None of the values below was calculated or measured; each is a machine-learned estimate of what the named method would yield. Some random noise has been added.

Turning to interstitial Ta at the junction of amorphous Hf0.5Zr0.5O1.45N0.36 and Si(100) (remark: an idealized interface; a learned potential made the glass), the surrogate r2SCAN meta-GGA dopant segregation energy (best interface site relative to the semiconductor interior, negative if the interface is preferred) amounts to -1.9 eV.
For an interface between TiAl2 and Si(110) containing a substitutional Zn atom (remark: an idealized interface), the surrogate r2SCAN meta-GGA segregation energy (final minus initial energy as the dopant leaves the semiconductor interior for the best interface site) is -1.5 eV.
Applied to Se substituting for Si at the buried interface of Ba (bcc)-covered Si(100) (remark: an idealized interface), surrogate r2SCAN meta-GGA gives the dopant segregation energy (best interface site relative to the semiconductor interior, negative if the interface is preferred) as about -1.97 eV.
Surrogate r2SCAN meta-GGA | Ge on the Si sublattice at the buried interface of ScPt3 (relaxed from COD 1523300)-covered Si(100) (remark: an idealized interface) | interfacial segregation energy (energy at the preferred interface site, taking the semiconductor interior as zero) | -0.4 eV
The surrogate r2SCAN meta-GGA value of the segregation energy (minimum dopant energy over interface sites minus its energy within the semiconductor) for interstitial B where Ru (hcp) meets Ge(111) (remark: an idealized interface) is -3.8 eV.
The segregation energy (final minus initial energy as the dopant leaves the semiconductor interior for the best interface site) obtained with surrogate r2SCAN meta-GGA for substitutional Mg at the interface of Ge(100) with an overlayer of Ti5Si3 (Mn5Si3 type) (remark: an idealized interface) is about -1.90 eV.
In the surrogate r2SCAN meta-GGA description of an extra Zn atom between lattice sites at the Si(100) face beneath a layer of amorphous Al2Hf2O7 (remark: an idealized interface; a learned potential made the glass), the dopant segregation energy (positive if the dopant prefers the semiconductor interior to every interface site) is -1.2 eV.
The dopant segregation energy (positive if the dopant prefers the semiconductor interior to every interface site) that surrogate r2SCAN meta-GGA assigns to an interface between YB2 and Si(100) containing one Co atom in an interstitial position (remark: an idealized interface) is about -1.9 eV.
According to surrogate r2SCAN meta-GGA, the interfacial segregation energy (energy at the preferred interface site, taking the semiconductor interior as zero) for an interstitial vanadium atom in the interfacial region of YPt2 (relaxed from COD 2310882)/Si(100) (remark: an idealized interface) equals about -0.99 eV.
In the surrogate r2SCAN meta-GGA description of interstitial W at the plane of contact between amorphous PrYO3 and Ge(100) (remark: an idealized interface; a learned potential made the glass), the dopant segregation energy is -4.11 eV.
The interface segregation energy for Zn on the Si sublattice at the interface of Si(100) with an overlayer of Eu (bcc) (remark: an idealized interface), according to surrogate r2SCAN meta-GGA, is -1.5 eV.
The table lists the surrogate r2SCAN meta-GGA segregation energy (final minus initial energy as the dopant leaves the semiconductor interior for the best interface site) for a single Bi atom replacing Si placed at the NbIr (relaxed from COD 2310164)-on-Si(110) interface (remark: an idealized interface) as -1.54 eV.
Note on the WGe2/Si(100) interface with Bi at a site normally held by Si (remark: an idealized interface): dopant segregation energy (best interface site relative to the semiconductor interior, negative if the interface is preferred) with surrogate r2SCAN meta-GGA is -1.3 eV.
Q: What is the surrogate r2SCAN meta-GGA segregation energy (minimum dopant energy over interface sites minus its energy within the semiconductor) for NiGa on SiGe(100) with a single Te atom replacing Si at the interface (remark: an idealized interface)? A: -1.5 eV.
The best-site segregation energy (interface minus semiconductor interior) obtained with surrogate r2SCAN meta-GGA for TiSi (FeB type) on SiGe(110) with S occupying one Si site at the interface (remark: an idealized interface) is -3.02 eV.
Q: What is the surrogate r2SCAN meta-GGA dopant segregation energy (best interface site relative to the semiconductor interior, negative if the interface is preferred) for an extra Cu atom between lattice sites at an interface site in the Pt2Sn3 (relaxed from COD 1522860)/Si(100) stack (remark: an idealized interface)? A: about -1.6 eV.
In surrogate r2SCAN meta-GGA, the interfacial dopant segregation energy associated with the Be-on-Si substitution located at the Si(110)/Pt2Si boundary (remark: an idealized interface) is -1.58 eV.
